Th2Nb6PbO11 [I-4m2] | ML-HSE | estimated electronic band gap: 0.3 eV
ZnScInSe3 [Cmcm] | ML-GW (G0W0 from r2SCAN) | estimated electronic band gap: 2.2 eV
monoclinic LiEuAmSe3 [C2/m] | ML-HSE | estimated electronic band gap: 0.0 eV
orthorhombic Cs10RbLi6Cl21 [Imm2] | ML-G0W0 with spin-orbit coupling | estimated electronic band gap: 5.2 eV